# A fitted model's guesses for materials that may not exist (not simulated directly)

With ML-r²SCAN+rVV10, we obtain for a MoSe₂ (0001) (P6₃/mmc)/Y₅Si₃ (0001) (P6₃/mcm) junction (remark: this method failed a lab check) a work per unit area to separate the interface into two free surfaces of 1.36 J/m^2.